ML-r²SCAN with HSE06's shift gives PbO–K2O glass (77.3 mol% PbO, 22.7 mol% K2O) (remark: a learned potential made the glass; this method failed a lab check) a predicted Tauc gap of 2.47 eV. ML-r2SCAN meta-GGA gives Ba2Ga3AuSb4 (No. 8) a predicted band gap of 0.00 eV.